Estimated by a model fitted to DFT

GaP (gallium phosphide), pair made of Sb at the Ga position and Zr at the Ga position; ML-HSE06 (remark: shallow levels aren't counted); transition level ε(+1/0) measured from the VBM: 1.77 eV
c-indium oxide, pair made of S at the O position and an O vacancy; ML-predicted HSE06 (remark: shallow levels aren't counted); transition level ε(+4/+2) measured from the VBM: 0.95 eV
h-BN (space group P63/mmc), F on N's site next to Si on B's site; ML-HSE06 (remark: shallow levels aren't counted); transition level ε(+1/0) measured from the VBM: 3.93 eV
monoclinic zirconia (space group P21/c), pair made of S at the O position and Si at the Zr position; ML-predicted HSE06 (remark: shallow levels aren't counted); transition level ε(+6/+4) measured from the VBM: 0.8 eV
GaN (gallium nitride), pair made of a N vacancy and Ni in an interstitial position; ML-estimated HSE06 (remark: shallow levels aren't counted); transition level ε(+1/0) measured from the VBM: 2.52 eV
HfZrO4 (space group Pc), Se on O's site next to Y on Zr's site, an ordered alloy; ML-predicted HSE06 (remark: shallow levels aren't counted); transition level ε(+1/−1) measured from the VBM: 2.03 eV
monoclinic hafnium oxide, pair made of Br at the O position and Sn at the Hf position; ML-estimated HSE06 (remark: shallow levels aren't counted); transition level ε(+3/+1) measured from the VBM: 0.68 eV
GaAs (gallium arsenide), pair made of Zn at the Ga position and Mn in an interstitial position; ML-predicted HSE06 (remark: shallow levels aren't counted); transition level ε(+1/0) measured from the VBM: 0.7 eV
Si (silicon), pair made of an Au substitutional and a Zn substitutional; estimated HSE06 (remark: shallow levels aren't counted); transition level ε(+1/0) measured from the VBM: 0.14 eV
AlN (aluminum nitride), pair made of Ge at the Al position and Sb at the Al position; ML-predicted HSE06 (remark: shallow levels aren't counted); transition level ε(−1/−2) measured from the VBM: 5.55 eV
theta-Al2O3 (space group C2/m), Na on Al's site next to Zn on Al's site; ML-estimated HSE06 (remark: shallow levels aren't counted); transition level ε(−1/−2) measured from the VBM: 1.76 eV
2H-tungsten diselenide, pair made of Ca at the W position and Cl at the Se position; ML-HSE06 (remark: shallow levels aren't counted); acceptor ionization energy (0/−1): 0.37 eV
cubic calcium fluoride, pair made of S at the F position and Sn at the Ca position; ML-predicted HSE06 (remark: shallow levels aren't counted); transition level ε(+6/+5) measured from the VBM: 0.12 eV
4H-SiC (space group P63mc), Au on Si's site next to Bi on Si's site; ML-HSE06 (remark: shallow levels aren't counted); acceptor ionization energy (0/−1): 1.47 eV
quartz (silica) (space group P3221), pair made of Nb at the Si position and Fe in an interstitial position; surrogate HSE06 (remark: shallow levels aren't counted); transition level ε(+2/+1) measured from the VBM: 2.55 eV
GaSb (gallium antimonide), pair made of C at the Sb position and a Sb vacancy; estimated HSE06 (remark: shallow levels aren't counted); transition level ε(0/−2) measured from the VBM: 0.6 eV